Estimates for ideal, clean interfaces

ML-predicted r2SCAN+rVV10 gives LaCuOS(001) deposited on SiS<sub>2</sub>(010) a work of separation of 0.62 J/m².
ML-predicted r2SCAN+rVV10 predicts that Sr(0001) deposited on hexagonal La(0001) has a work of separation of 1.18 J/m².
ML-predicted r2SCAN+rVV10 predicts that CsS(011) deposited on Ag<sub>2</sub>BaGeS<sub>4</sub>(110) has a work of separation of 0.47 J/m².
ML-predicted r2SCAN+rVV10 gives HfTe<sub>5</sub>(010) deposited on TlBiS<sub>2</sub>(0001) (remark: this method failed a lab check: work of separation) a work of separation of 0.31 J/m².
ML-predicted r2SCAN+rVV10 gives V<sub>3</sub>Sb(100) deposited on δ-NbN(100) a work of separation of 2.98 J/m².
ML-predicted r2SCAN+rVV10 predicts that BiF<sub>3</sub>(101) deposited on PbS(111) has a work of separation of 0.39 J/m².
ML-predicted r2SCAN+rVV10 gives HfO<sub>2</sub>(011) (Pbca) deposited on NaMgF<sub>3</sub>(010) a work of separation of 1.28 J/m².
ML-predicted r2SCAN+rVV10 predicts that SiO<sub>2</sub>(001) (I-42d) deposited on Y<sub>2</sub>Ti<sub>2</sub>O<sub>7</sub>(100) has a work of separation of 2.05 J/m².
ML-predicted r2SCAN+rVV10 gives Co(0001) on NbB(111) (CrB structure) (remark: this method has passed no lab check, and failed one on pairs that react) a work of separation of 4.48 J/m².
ML-predicted r2SCAN+rVV10 gives RbHgF<sub>3</sub>(110) deposited on Ca<sub>3</sub>SiO(100) a work of separation of 3.13 J/m².
ML-predicted r2SCAN+rVV10 gives Fm-3m Al(100) on P63/mmc AlTi4N3(0001) a work of separation of 4.26 J/m².
ML-predicted r2SCAN+rVV10 predicts that NbP(001) deposited on LiZnP(110) (remark: this method failed a lab check: work of separation) has a work of separation of 2.38 J/m².
ML-predicted r2SCAN+rVV10 predicts that Ru<sub>5</sub>Si<sub>3</sub>(010) deposited on LaOF(001) (remark: this method failed a lab check: work of separation) has a work of separation of 1.21 J/m².
ML-predicted r2SCAN+rVV10 predicts that CuInSe<sub>2</sub>(101) deposited on BaAu<sub>2</sub>P<sub>4</sub>(001) has a work of separation of 0.71 J/m².
ML-predicted r2SCAN+rVV10 gives Co(0001) on an anti-rutile-structured Ti<sub>2</sub>N(101) substrate (remark: this method has passed no lab check, and failed one on pairs that react) a work of separation of 3.31 J/m².
ML-predicted r2SCAN+rVV10 predicts that La<sub>10</sub>Si<sub>8</sub>O<sub>3</sub>(10-10) deposited on Ti<sub>2</sub>InN(0001) has a work of separation of 2.77 J/m².
ML-predicted r2SCAN+rVV10 gives Pd(111) on a X2 oxyorthosilicate-structured Y<sub>2</sub>SiO<sub>5</sub>(−111) substrate (remark: this method failed a lab check: a work of adhesion's change between two substrates) a work of separation of 1.2 J/m².
ML-predicted r2SCAN+rVV10 predicts that CoSn<sub>2</sub>(110) deposited on Pb(111) has a work of separation of 1.42 J/m².
ML-predicted r2SCAN+rVV10 predicts that SiTe<sub>2</sub>(0001) deposited on B<sub>13</sub>C<sub>2</sub>(0001) has a work of separation of 1.55 J/m².
ML-predicted r2SCAN+rVV10 gives Cd(0001) on V-ended V3Si(001) (A15 structure) (remark: this method has passed no lab check, and failed one on pairs that react) a work of separation of 2.25 J/m².
ML-predicted r2SCAN+rVV10 gives CoPt(100) deposited on NiB(010) a work of separation of 3.57 J/m².
ML-predicted r2SCAN+rVV10 gives P63/mmc Zr(10-11) on Cmcm ZrSi(001) a work of separation of 3.28 J/m².
ML-predicted r2SCAN+rVV10 predicts that C2/c BiVO4(010) on Fm-3m CoO(100) has a work of separation of 0.91 J/m².
ML-predicted r2SCAN+rVV10 predicts that Fe<sub>4</sub>N(111) deposited on TiAl<sub>3</sub>(001) has a work of separation of 4.07 J/m².
ML-predicted r2SCAN+rVV10 gives Sr<sub>3</sub>SnO(100) deposited on TiAl(001) a work of separation of 2.05 J/m².
ML-predicted r2SCAN+rVV10 predicts that K(110) on a rutile-structured MgF<sub>2</sub>(100) substrate (remark: this method failed a lab check: a work of adhesion's change between two substrates) has a work of separation of 0.39 J/m².
ML-predicted r2SCAN+rVV10 gives BaTe<sub>2</sub>(100) deposited on Sn<sub>2</sub>S<sub>3</sub>(001) a work of separation of 0.38 J/m².
ML-predicted r2SCAN+rVV10 predicts that Mo<sub>2</sub>B(001) deposited on CoSi<sub>2</sub>(110) has a work of separation of 4.74 J/m².
ML-predicted r2SCAN+rVV10 gives V(110) deposited on Cu<sub>2</sub>O(110) (remark: this method failed a lab check: work of separation) a work of separation of 3.98 J/m².
ML-predicted r2SCAN+rVV10 gives Co<sub>2</sub>MnGa(100) deposited on hexagonal Co(0001) a work of separation of 4.91 J/m².
ML-predicted r2SCAN+rVV10 gives LaBr<sub>3</sub>(10-10) deposited on ThCu<sub>2</sub>P<sub>2</sub>(0001) a work of separation of 0.32 J/m².
ML-predicted r2SCAN+rVV10 gives Pb(100) deposited on BaSnO<sub>3</sub>(110) (remark: this method failed a lab check: work of separation) a work of separation of 0.85 J/m².